Estimates for ideal, clean interfaces

Q: What does ML-r²SCAN+rVV10 give for P6/mmm LaGa2(10-11) on Cmcm BaZnOS(110) (remark: this method failed a lab check: work of separation)?
A: The work of separation is 1.56 J/m².

Task: estimate the ML-r²SCAN+rVV10 result for Fd-3m Si(100) on I-4 ZnAl2Se4(100).
Answer: work of separation 1.15 J/m²

Task: estimate the ML-r²SCAN+rVV10 result for trigonal Ta2C (10-10) on top of orthorhombic CuTe (001).
Answer: work of separation 2.52 J/m²

Q: What does ML-r²SCAN+rVV10 give for anti-ThCr2Si2-type Gd2BiO2 (101) on top of monoclinic In6S7 (001) (remark: this method failed a lab check: work of separation)?
A: The work of separation is 1.02 J/m².

Task: estimate the ML-r²SCAN+rVV10 result for C54 RuAl2 (111) on top of tetragonal Sr4As2O (001).
Answer: work of separation 1.45 J/m²

Q: What does ML-r²SCAN+rVV10 give for TiSi2 (010) [Cmcm] on top of mullite-type Bi2Al4O9 (001) (remark: this method failed a lab check: work of separation)?
A: The work of separation is 1.35 J/m².

Q: What does ML-r²SCAN+rVV10 give for R-3m CuInO2(01-12) on Pnma TcP3(100)?
A: The work of separation is 1.43 J/m².

Task: estimate the ML-r²SCAN+rVV10 result for hexagonal AlB2 (10-12) on top of rock-salt NiO (100) (remark: this method failed a lab check: work of separation).
Answer: work of separation 1.88 J/m²

Task: estimate the ML-r²SCAN+rVV10 result for Ni (111) bonded to ZrC (110) (remark: this method has passed no lab check, and failed one on pairs that react).
Answer: work of separation 4.45 J/m²

Q: What does ML-r²SCAN+rVV10 give for hexagonal AuSn (10-10) on top of β-ThCl4 (101) (remark: this method failed a lab check: work of separation)?
A: The work of separation is 0.29 J/m².

Q: What does ML-r²SCAN+rVV10 give for C2/m Pt3Si(11-1) on Pm-3m BaSnO3(100) (remark: this method failed a lab check: work of separation)?
A: The work of separation is 2.03 J/m².

Q: What does ML-r²SCAN+rVV10 give for orthorhombic CoGe2 (111) on top of cubic K2O (111) (remark: this method failed a lab check: work of separation)?
A: The work of separation is 0.54 J/m².

Task: estimate the ML-r²SCAN+rVV10 result for face-centered cubic Rh (100) on top of orthorhombic CrB (111).
Answer: work of separation 5.12 J/m²

Task: estimate the ML-r²SCAN+rVV10 result for R-3m MgCN2(01-12) on I4/mmm Ba4As2O(001).
Answer: work of separation 0.56 J/m²

Task: estimate the ML-r²SCAN+rVV10 result for cubic Laves phase ZrW2 (100) on top of cubic ZnSe (100) (remark: this method failed a lab check: work of separation).
Answer: work of separation 3.38 J/m²

Q: What does ML-r²SCAN+rVV10 give for orthorhombic Cu2GeTe3 (101) on top of hexagonal YGa2 (11-20)?
A: The work of separation is 1.69 J/m².

Q: What does ML-r²SCAN+rVV10 give for orthorhombic Bi2S3 (100) on top of rhombohedral TiNb3O6 (10-11)?
A: The work of separation is 0.49 J/m².

Q: What does ML-r²SCAN+rVV10 give for tetragonal WSi2 (101) on top of full-Heusler Co2FeAl (100)?
A: The work of separation is 4.44 J/m².

Q: What does ML-r²SCAN+rVV10 give for Fm-3m ZrC(100) on P63/m Nb3S4(11-20)?
A: The work of separation is 1.4 J/m².

Task: estimate the ML-r²SCAN+rVV10 result for Im-3m Mo(110) on I4/mcm TlInSe2(211) (remark: this method failed a lab check: work of separation).
Answer: work of separation 2.47 J/m²

Q: What does ML-r²SCAN+rVV10 give for cubic ScSb (100) on top of tetragonal NbP (101)?
A: The work of separation is 1.66 J/m².

Task: estimate the ML-r²SCAN+rVV10 result for face-centered cubic Pt (100) on top of cubic CuI (100) (remark: this method failed a lab check: work of separation).
Answer: work of separation 1.36 J/m²

Task: estimate the ML-r²SCAN+rVV10 result for Pm-3m YbIn(110) on Fd-3m Si(110) (remark: this method failed a lab check: work of separation).
Answer: work of separation 2.33 J/m²

Q: What does ML-r²SCAN+rVV10 give for hcp Er (0001) on top of trigonal AlPO4 (0001) (remark: this method failed a lab check: work of separation)?
A: The work of separation is 2.56 J/m².